# Output of a DFT surrogate for materials that may not exist (not calculations)

When Bi<sub>3</sub>Cs (R-3m) is calculated with ML-r2SCAN+rVV10, the rigidity modulus is 7.9 GPa. When ZnPbTl<sub>2</sub>Br<sub>6</sub> (P1) is calculated with ML-r2SCAN+rVV10, the rigidity modulus is 5.5 GPa. We ran ML-DFT-r2SCAN on Pt<sub>3</sub>Ag<sub>2</sub>Fe<sub>12</sub>Zr (C2) and found that its rigidity modulus is 60 GPa. We ran ML-DFT-r2SCAN on ZnIrOsV (R-3m) and found that its rigidity modulus is 126 GPa.